Surrogate-model predictions

* wurtzite aluminium nitride, Naᵢ-In_{Al}: estimated HSE06 binding energy (positive if they attract) (Fermi level at the valence band's top) 0.09 eV
* HfO2 (space group Pca21), C on O's site next to Mn on Hf's site: estimated HSE06 binding energy (positive if they attract) (between neutral defects) 3.21 eV
* ZnTe (space group F-43m), vacancy of Zn next to interstitial Mn: ML-predicted HSE06 binding energy (positive if they attract) (v_Zn(-2) + Mn_i(+1) → v_Zn–Mn_i(-1)) 1.22 eV
* HfSiO4 (space group I41/amd), Ge on Si's site next to interstitial Co: ML-HSE06 binding energy (positive if they attract) (between neutral defects) 0.55 eV
* MgO (magnesium monoxide) (space group Fm-3m, cubic), I_{O}-Fe_{Mg}: ML-predicted HSE06 binding energy (positive if they attract) (Fe_Mg(-1) + I_O(+1) → Fe_Mg–I_O(0)) 1.35 eV
* InGaZnO4 (space group P2/m), As on Ga's site next to interstitial Zn, an ordered alloy: estimated HSE06 binding energy (positive if they attract) (Fermi level at mid-gap) -1.36 eV
* zincblende gallium monoarsenide (space group F-43m, cubic), Liᵢ-S_{As}: surrogate HSE06 (remark: shallow levels aren't counted) transition level above valence band (+2/0) 1.14 eV
* bixbyite indium sesquioxide (space group Ia-3, cubic), indium-vacancy-assisted migration of indium-site tantalum, charge state -3: ML-r2SCAN migration barrier 2.85 eV
* ordered zincblende In₀.₅Ga₀.₅As (space group P-4m2, tetragonal), cobalt interstitial migration, charge state 0: estimated HSE06 migration barrier 0.26 eV
* anatase (titanium(IV) oxide), Si_{O}-Mg_{Ti}: ML-predicted HSE06 binding energy (positive if they attract) (Mg_Ti(-2) + Si_O(0) → Mg_Ti–Si_O(-2)) 0.18 eV
* h-boron nitride (space group P6₃/mmc, hexagonal), Mn_{B}-Ge_{B}: estimated HSE06 (remark: shallow levels aren't counted) transition level above valence band (+1/0) 2.08 eV
* alpha-quartz silicon(IV) oxide, Sn_{Si}-Sn_{Si}: ML-HSE06 (remark: shallow levels aren't counted) transition level below conduction band (+1/0) 7.72 eV
* rhombohedral perovskite lanthanum aluminum oxide, Zr_{Al}-C_{Al}: ML-HSE06 binding energy (positive if they attract) (between neutral defects) 1.57 eV
* romarchite (tin(II) oxide), Liᵢ-Sn_{O}: estimated HSE06 (remark: shallow levels aren't counted) transition level above valence band (+3/+1) 0.15 eV
* 4H-carborundum, Clᵢ-Si_{C}: ML-predicted HSE06 (remark: shallow levels aren't counted) transition level above valence band (+2/+1) 0.38 eV
* corundum aluminium oxide (space group R-3c, rhombohedral), ruthenium interstitial migration, charge state +4: ML-predicted r2SCAN migration barrier 4.59 eV
* Si₂N₂O (disilicon dinitride oxide) (space group Cmc2₁, orthorhombic), Li_{Si}-Ba_{Si}: surrogate HSE06 binding energy (positive if they attract) (Fermi level at the conduction band's bottom) -1.84 eV
* C (space group Fd-3m), vacancy of C next to interstitial Cu: ML-estimated HSE06 binding energy (positive if they attract) (v_C(-1) + Cu_i(0) → v_C–Cu_i(-1)) 6.83 eV
* diamond-cubic Ge (space group Fd-3m), Si on Ge's site next to interstitial vanadium (V, which isn't a vacancy): surrogate HSE06 (remark: shallow levels aren't counted) transition level above valence band (+2/+1) 0.2 eV
* hexagonal La2O3 (space group P-3m1), Re on La's site next to S on O's site: ML-estimated HSE06 binding energy (positive if they attract) (between neutral defects) 1.2 eV
* ZrSiO₄ (zirconium(IV) silicate) (space group I4₁/amd, tetragonal), N_{O}-Fe_{Zr}: ML-HSE06 binding energy (positive if they attract) (Fe_Zr(-1) + N_O(0) → Fe_Zr–N_O(-1)) 0.52 eV
* cubic Y2O3 (space group Ia-3), C on O's site next to Zn on Y's site: ML-estimated HSE06 binding energy (positive if they attract) (between neutral defects) 3.94 eV
* β-Ga2O3 (space group C2/m), P on Ga's site next to interstitial Cu: estimated HSE06 binding energy (positive if they attract) (P_Ga(+2) + Cu_i(+1) → P_Ga–Cu_i(+3)) -0.39 eV
* zinc-blende GaP (space group F-43m), C on Ga's site next to Se on P's site: surrogate HSE06 binding energy (positive if they attract) (C_Ga(+1) + Se_P(+1) → C_Ga–Se_P(+2)) -0.31 eV